1. Zn2InTaN4 (#8): ML-DFT (r2SCAN) mh* 1.3 mₑ
2. TeU(PO4)2 (#12): ML-r2SCAN+U mh* 7 mₑ
3. magnesium antimonate (#187): ML-r2SCAN+U mh* 3.1 mₑ
4. La8Ta7PO32 (#1): ML-DFT (r2SCAN) mh* 7 mₑ